This document contains no calculations or measurements, only machine-learned estimates of what each named method would give. Some random noise has been added.

When Zn substituting for Si located at the silicon(111)/ruthenium boundary (remark: an idealized interface) is treated with ML-predicted r2SCAN meta-GGA, the segregation energy (energy change on moving the dopant from inside the semiconductor to its most stable interface site) is about -1.51 eV.
Going by ML-predicted r2SCAN meta-GGA, the relaxed work of separation for strontium(111) in contact with TiAl-ended Ti3AlC(001) across an interface containing S impurities at 4.3e14 cm⁻² (remark: not checked against measurements) should be 0.63 J m-2.
This section concerns silver at the silicon position paired with arsenic at the silicon position (AgSi–AsSi) in zinc-blende Si0.5Ge0.5 (ordered alloy), whose binding energy (positive if they attract) (between neutral defects) in ML-predicted HSE06 hybrid DFT is about 1.16 eV.
For reference, the ML-predicted HSE06 hybrid DFT binding energy (positive if they attract) (between neutral defects) for the zirconium-aluminum pair (Zr_Ge–Al_Si) in zinc blende Si0.5Ge0.5 (an ordered alloy) is 0.2 eV.
The predicted relaxed separation work for Nb-ended niobium diboride (0001) covered first with 0.57 ML of H and then with antimony(0001) (remark: this method has passed no lab check, and failed one on pairs that react), using ML-predicted r²SCAN+rVV10, is about 1.5 J m-2.
Result for a N vacancy defect complexed with Co in an interstitial position (Vac_{N}–Co_{i}) in AlN (aluminum nitride), ML-predicted HSE06 hybrid DFT level, binding energy (neutral defects, positive means attraction): 3.7 eV.
In the case of substitutional boron on the aluminum site adjacent to substitutional bromine on the arsenic site in zinc blende aluminum arsenide (F-43m), the pairing energy (neutral pair from neutral constituents, energy released on pairing) from ML-predicted HSE06 hybrid DFT is 1.0 eV.
Evaluating the E_bind (> 0 is attractive) for neutral pair from neutral constituents for F on the Si site paired with N on the Ge site (F_Si–N_Ge) in zinc-blende SiGe (ordered arrangement of the alloy atoms) with ML-predicted HSE06 hybrid DFT gives 2.3 eV.
Next is a layer of iridium(001) on a substrate of ruthenium dioxide (110) with 11.5 atoms/nm² of Mn sandwiched between them (remark: not checked against measurements), where ML-predicted r2SCAN meta-GGA puts the impurity-modified work of separation at about 3.68 J m-2.
Checked the ML-predicted HSE06 hybrid DFT binding energy (positive if they attract) (between neutral defects) for substitutional P on the O site complexed with substitutional H on the O site in quartz-type germanium oxide and got 1.1 eV.
